Compound  Symmetry  Theory  Remark  Result
Ni8Sn8Se3S21  Pn-3  ML-r2SCAN+rVV10  -  hole mass 2.41 m_e
orthorhombic Ru₁₂CoGa₁₀Mn  Cmmm, #65  ML-DFT-r2SCAN  -  plasma frequency 4.33 eV
Sr3Ga2P4  C2/c  ML-DFT-r2SCAN  -  static dielectric constant 16.7
Pbcn Mo₂C(101)/P4/mmm BaNb₄O₆(001) junction  -  ML-r2SCAN+rVV10  this method failed a lab check  work of separation 2.53 J/m²
ScTiSbO6  P-4  ML-DFT-r2SCAN  -  electronic permittivity by r2SCAN 4.94
amorphous Mg65La16Al9Sb10 oxide  -  ML-r2SCAN+rVV10  a learned potential made the glass  density 4.23 g/cm³
UCr3O12  C2  ML-DFT-r2SCAN  -  shear modulus 11.6 GPa
Ca₂In/diamond(001)  -  ML-DFT-r2SCAN  -  interface energy 3.71 J/m²
rhombohedral Ga₁₂ZnCs₄Sb₆P₄  R3̄, #148  ML-DFT-r2SCAN  -  mean lattice thermal conductivity with one isotope of each element at 300 K by the Boltzmann equation in r2SCAN 1.78 W/(m K)
tetragonal niobium phosphide  I4₁/a, #88  ML-DFT-r2SCAN  -  shear modulus 100 GPa
cubic Ga₃Tb  Pm3̄m, #221  ML-DFT-r2SCAN  -  plasma frequency 7.10 eV
monoclinic (CH₈S₅)(C₄S₅)  P2₁, #4  ML-DFT-r2SCAN  -  electronic permittivity 3.69